Output of a DFT surrogate (not simulated directly):

[ML-r2SCAN] Mn₃Ti₃O₁₀ (space group Pa-3, No. 205), (110) face, from the bulk band edges: ionization potential = 5.89 eV
[ML-r2SCAN] Sr3GaN3 (space group P21/c), (010) surface, from the bulk band edges: ionization potential = 2.55 eV